TcMoBr7 (P2/c) by ML-r2SCAN+rVV10 -> m_e* 6.8 mₑ
LiCoSbO4F (P-1) by ML-r2SCAN+U -> m_e* 9.7 mₑ
Rb6Sb4Te3O15 (P1) by ML-r²SCAN -> m_e* 1.86 mₑ
VK3O3Se (R3c) by ML-r²SCAN -> m_e* 10.2 mₑ
AlNiAg2H7 (Imma) by ML-r2SCAN+U -> m_e* 0.49 mₑ
ordered RbMnBr0.375Cl2.625 (Pm-3m) by ML-r2SCAN+rVV10 -> m_e* 1.44 mₑ
ordered SiSe1.5S0.5 (Cm) by ML-r2SCAN+rVV10 -> m_e* 0.68 mₑ
LaAgO2 (R-3m) by ML-r²SCAN -> m_e* 0.79 mₑ
H12C11N4O3 (P-1) by ML-r²SCAN -> m_e* 7.6 mₑ
ordered Ba0.75Sr0.25ScAuSe4 (Fmm2) by ML-r²SCAN -> m_e* 0.49 mₑ
MgCl2 (P-3m1) by ML-r2SCAN+rVV10 -> m_e* 0.43 mₑ
C3H3BrN2 (P21/c) by ML-r²SCAN -> m_e* 4.2 mₑ
MgSrH4 (I41/amd) by ML-r²SCAN -> m_e* 0.58 mₑ
ZnI2 (P42/nmc) by ML-r2SCAN+rVV10 -> m_e* 0.34 mₑ
ZnBeTiCN4 (P2) by ML-r²SCAN -> m_e* 1.87 mₑ
La3ZnInS7 (P63) by ML-r²SCAN -> m_e* 1.63 mₑ
ScHTe (Pbca) by ML-r²SCAN -> m_e* 0.93 mₑ
Co2Ba2GeP2N8 (Pmn21) by ML-r2SCAN+rVV10, without spin-orbit coupling, over all directions -> m_e* 4.1 mₑ
CsSb2(P3O10)(PO4)2 (P-1) by ML-r²SCAN -> m_e* 1.11 mₑ
UK2O2Se2 (C2/m) by ML-r²SCAN -> m_e* 10.1 mₑ
In2PtGeS5 (Cmcm) by ML-r2SCAN+rVV10 -> m_e* 0.41 mₑ
CuCa2Sb3O8 (Cm) by ML-r²SCAN -> m_e* 0.99 mₑ
Mn2CeI8 (C2/m) by ML-r2SCAN+rVV10 -> m_e* 20.9 mₑ
CdN2H6Br2 (C2/m) by ML-r2SCAN+rVV10 -> m_e* 0.37 mₑ